Machine-learning estimates, not calculations

* NaRhO2(10-14) with a Cu2ZnSiS4(110) overlayer: estimated r2SCAN+rVV10 work of separation W_sep 0.79 J/m²
* I41/amd TaBO4(110) on R-3m TlBiS2(10-14): estimated r2SCAN+rVV10 work of separation W_sep 0.39 J/m²
* SrGeTeO6(0001) with a hexagonal La(0001) overlayer: estimated r2SCAN+rVV10 (remark: this method failed a lab check: work of separation) work of separation W_sep 1.36 J/m²
* Pm-3m HoTl(100) on P4/nmm AgLaOS(001): estimated r2SCAN+rVV10 (remark: this method failed a lab check: work of separation) work of separation W_sep 2.7 J/m²
* TaB(010) with a TiSe2(0001) overlayer: estimated r2SCAN+rVV10 work of separation W_sep 2.52 J/m²
* I41/amd WB(001) on F-43m TmNiSb(100): estimated r2SCAN+rVV10 (remark: this method failed a lab check: work of separation) work of separation W_sep 2.76 J/m²
* V8N(100) with an α-W(100) overlayer: estimated r2SCAN+rVV10 work of separation W_sep 6.29 J/m²
* P4/nmm LaOCl(001) on P212121 KAs(001): estimated r2SCAN+rVV10 work of separation W_sep 0.28 J/m²
* Mg4Nb2O9(0001) with a MgPd(111) overlayer: estimated r2SCAN+rVV10 (remark: this method failed a lab check: work of separation) work of separation W_sep 1.36 J/m²
* Pt2Si3(0001) with a CoSi2(110) overlayer: estimated r2SCAN+rVV10 work of separation W_sep 2.85 J/m²
* CoPt(100) with a ScSi(010) overlayer: estimated r2SCAN+rVV10 work of separation W_sep 4.31 J/m²
* Fm-3m Co(111) on Im-3m V(100): estimated r2SCAN+rVV10 work of separation W_sep 4.48 J/m²
* hexagonal NbN(10-11) with a PtCoO2(0001) overlayer: estimated r2SCAN+rVV10 work of separation W_sep 5.61 J/m²
* Na2Se(111) with a KNdS2(0001) overlayer: estimated r2SCAN+rVV10 work of separation W_sep 0.45 J/m²
* InSb(110) with a NbC(100) overlayer: estimated r2SCAN+rVV10 (remark: this method failed a lab check: work of separation) work of separation W_sep 0.75 J/m²
* Th(100) with a PdSb2(100) overlayer: estimated r2SCAN+rVV10 work of separation W_sep 2.37 J/m²
* LaMg2(111) with a Co2Al9(101) overlayer: estimated r2SCAN+rVV10 work of separation W_sep 2.74 J/m²
* NdGaO3(110) with an Ir(100) overlayer: estimated r2SCAN+rVV10 (remark: this method failed a lab check: work of separation) work of separation W_sep 1.83 J/m²
* Cu2MgSiSe4(110) with a V2B3(010) overlayer: estimated r2SCAN+rVV10 (remark: this method failed a lab check: work of separation) work of separation W_sep 1.9 J/m²
* Fm-3m Co2MnGe(100) on I4/mmm MoSi2(001): estimated r2SCAN+rVV10 work of separation W_sep 4.5 J/m²
* Pb2ZrTiO6(100) [perovskite (110)] with an AgLaOS(001) overlayer: estimated r2SCAN+rVV10 work of separation W_sep 0.97 J/m²
* InSb(110) with a NiAl(110) overlayer: estimated r2SCAN+rVV10 (remark: this method failed a lab check: work of separation) work of separation W_sep 1.31 J/m²
* Ti2Se(100) with a Li(100) overlayer: estimated r2SCAN+rVV10 work of separation W_sep 1.68 J/m²
* P6/mmm NbB2(0001) on R-3m Ba2NF(01-12): estimated r2SCAN+rVV10 (remark: this method failed a lab check: work of separation) work of separation W_sep 0.97 J/m²
* Cmcm BaPd(010) on Immm CsS(011): estimated r2SCAN+rVV10 (remark: this method failed a lab check: work of separation) work of separation W_sep 0.4 J/m²
* R-3m BaTiF6(10-10) on Fm-3m LuN(100): estimated r2SCAN+rVV10 work of separation W_sep 0.8 J/m²
* ZrOS(100) with a FeAs2(101) overlayer: estimated r2SCAN+rVV10 work of separation W_sep 1.63 J/m²
* Pd4Se(100) with a TbMg(110) overlayer: estimated r2SCAN+rVV10 work of separation W_sep 3.8 J/m²
* TiAl(101) on Sc2O3(110) (bixbyite structure): estimated r2SCAN+rVV10 (remark: this method failed a lab check: a work of adhesion's change between two substrates) work of separation W_sep 1.58 J/m²
* Mo2N(001) with a TaTe4(100) overlayer: estimated r2SCAN+rVV10 work of separation W_sep 1.63 J/m²
* K2PtCl4(001) with an AlF3(01-12) overlayer: estimated r2SCAN+rVV10 work of separation W_sep 0.21 J/m²
* BaZnOS(010) with a TiGe2(111) overlayer: estimated r2SCAN+rVV10 (remark: this method failed a lab check: work of separation) work of separation W_sep 0.5 J/m²